{"compound": "U4Hf5P10", "space_group": "P-1", "method": "ML-DFT (r2SCAN)", "shear modulus [GPa]": 65}
{"compound": "Y3O4I", "space_group": "P4/mmm", "method": "ML-r²SCAN+U+rVV10", "shear modulus [GPa]": 33.3}
{"compound": "LaIrCu", "space_group": "Pnma", "method": "ML-DFT (r2SCAN)", "shear modulus [GPa]": 26.5}
{"compound": "ScWMoO6", "space_group": "P-31c", "method": "ML-r²SCAN+U", "shear modulus [GPa]": 92}